Surrogate-model predictions for real and hypothetical materials (not first-principles results):

Within ML-r²SCAN+rVV10, magnesium(0001) bonded to calcium titanate (100) (remark: this method failed a lab check) is found to have a W_sep of 1.1 J/m².
aluminum(111) bonded to Sr-ended strontium hafnate (101) was studied in ML-r²SCAN+rVV10 (remark: this method failed a lab check), where its W_sep equals 1.1 J/m².
Ni(001) on Sn-ended Zr2SnC(0001) (211 MAX structure) was studied in ML-r²SCAN+rVV10 (remark: this method failed a lab check), where its W_sep equals 3.6 J/m².
Within ML-r²SCAN+rVV10, cadmium(0001) bonded to TiO2-ended barium titanate (001) (remark: this method failed a lab check) is found to have a W_sep of 0.7 J/m².
rhodium(001) bonded to magnesium fluoride (110) was studied in ML-r²SCAN+rVV10 (remark: this method failed a lab check), where its W_sep equals 0.7 J/m².
Cu(111) on La-ended La2SiO5(010) (X1 oxyorthosilicate structure) was studied in ML-r²SCAN+rVV10 (remark: this method failed a lab check), where its W_sep equals 0.9 J/m².
Within ML-r²SCAN+rVV10, iridium(111) bonded to Hf-ended hafnium diboride (0001) (remark: this method failed a lab check) is found to have a W_sep of 6.3 J/m².
Hf(0001) on YB6(111) (calcium hexaboride structure) was studied in ML-r²SCAN+rVV10 (remark: this method failed a lab check), where its W_sep equals 3.5 J/m².
Within ML-r²SCAN+rVV10, Hf(0001) on WSi2(101) (molybdenum disilicide structure) (remark: this method failed a lab check) is found to have a W_sep of 4.3 J/m².
cobalt aluminide (110) bonded to lead fluoride (110) was studied in ML-r²SCAN+rVV10 (remark: this method failed a lab check), where its W_sep equals 0.8 J/m².
Ni(001) on RhSi(001) (FeSi structure) was studied in ML-r²SCAN+rVV10 (remark: this method failed a lab check), where its W_sep equals 4.0 J/m².
cobalt(0001) bonded to lithium tantalate (11−20) was studied in ML-r²SCAN+rVV10 (remark: this method failed a lab check), where its W_sep equals 1.5 J/m².
tantalum(110) bonded to yttrium orthoaluminate (001) was studied in ML-r²SCAN+rVV10 (remark: this method failed a lab check), where its W_sep equals 2.2 J/m².
Within ML-r²SCAN+rVV10, gold(111) bonded to magnesium fluoride (100) (remark: this method failed a lab check) is found to have a W_sep of 0.3 J/m².
CoAl(110) on VN(110) (rock salt structure) was studied in ML-r²SCAN+rVV10 (remark: this method failed a lab check), where its W_sep equals 3.4 J/m².
Within ML-r²SCAN+rVV10, Tl(0001) on BN(0001) (layered boron nitride structure) (remark: this method failed a lab check) is found to have a W_sep of 0.3 J/m².